Estimated by a model fitted to DFT

Re on Ge's site next to interstitial H in diamond-cubic Ge in Fd-3m was studied in ML-predicted HSE, where its E_bind (positive if bound) for neutral pair from neutral constituents equals 1.78 eV.

Within surrogate HSE, the O-Te pair (O_i–Te_O) in rutile titanium dioxide in P42/mnm, No. 136 (remark: shallow levels aren't counted) is found to have a (2+/4+) charge transition level above the VBM of 1.05 eV.